Read every value below as a machine-learned estimate of what the stated method would give, not as a calculation or measurement. Some random noise has been added.

Checked the ML-r2SCAN relaxed interfacial work of separation for the Re(0001)/ZrO2(-111) (baddeleyite structure) junction incorporating 7.5 O atoms per square nanometre (remark: not checked against measurements) and got 0.8 J/m2.
The table lists the ML-r2SCAN work of adhesion (energy per area to part the interface into relaxed surfaces, leaving the impurity where the energy is lower) for La(111) on Al-ended 312 MAX-type Ti3AlC2(0001) with 6.6 S atoms per square nanometre trapped beneath the film (remark: not checked against measurements) as about 0.9 J/m2.
Question: For one Zn atom in an interstitial position and one Nb atom in an interstitial position on neighbouring sites in 4H-SiC, what is the binding energy (energy released when two neutral defects form a neutral pair) in ML-HSE06? Answer: about 1.80 eV.
Modelling interstitial Sc at the Mo3Ge/Ge(111) interface (remark: an idealized interface) with ML-r2SCAN, one finds that the segregation energy (dopant energy at the best interface site minus that inside the semiconductor) is about -2.1 eV.
Applied to the Sb(0001)/AlN(11-20) (wurtzite structure) junction incorporating B at 2.14 monolayer coverage (remark: not checked against measurements), ML-r2SCAN gives the work of separation as 0.05 J/m².
The ML-HSE06 binding energy (cost of moving the two defects far apart, all species neutral) for the Be-on-Si substitution paired with Li occupying one Si site at nearest-neighbour distance in SiGe, ordered as zinc blende (the real alloy is random) is about 0.7 eV.
The ML-HSE06 prediction for the pairing energy (isolated neutral defects minus neutral pair, positive if bound) of the Cl-on-As substitution in the first coordination shell of one Si atom in place of a host Ga atom in InGaAs2 is 0.04 eV.
In this work, the binding energy of the added interstitial for the defect in Ge (Fd-3m) made by adding the Ni_i defect to a vacancy decorated with four Sb on adjacent substitutional sites (remark: all defects neutral) at the ML-HSE06 level is 2.0 eV.
For a vacant site bordered by three Zn in substitutional positions in germanium after capturing an interstitial Ni atom (remark: all defects neutral), we find the ML-HSE06 binding energy of the added interstitial to be 1.78 eV.
